Within ML-r²SCAN+U, GeVO4 (P2/c) is found to have a Θ_D of 771 K.

Within ML-r²SCAN+U, NiCr2Ti3(PO4)6 (P1) is found to have a Θ_D of 581 K.

Os8Ru21PtW3 (I4/mmm) was studied in ML-r2SCAN, where its Θ_D equals 506 K.

Sr3Pd2Zn (Pnma) was studied in ML-r2SCAN, where its Θ_D equals 188 K.

N2ZnAl3 (Cmmm) was studied in ML-r2SCAN, where its Θ_D equals 670 K.

Within ML-r2SCAN, ZrTi7Co5 (Imm2) is found to have a Θ_D of 400 K.

Within ML-r²SCAN+rVV10, As2AlGeS4 (I-42m) is found to have a Θ_D of 211 K.

CaRu4Sb12 (I4/m) was studied in ML-r2SCAN, where its Θ_D equals 291 K.